Q: What does ML-r2SCAN+rVV10 give for monolayer BiOBr in contact with Os(0001)?
A: The unrelaxed work of separation is 0.50 J/m².

Task: estimate the ML-r2SCAN+rVV10 result for monolayer MoSSe (S side down) in contact with HfSiS.
Answer: unrelaxed work of separation 0.30 J/m²

Q: What does ML-r2SCAN+rVV10 give for monolayer Sb$_2$Te$_3$ in contact with TiN(100)?
A: The unrelaxed work of separation is 0.70 J/m².

Q: What does ML-r2SCAN+rVV10 give for monolayer phosphorene in contact with Pt(111)?
A: The unrelaxed work of separation is 2.96 J/m².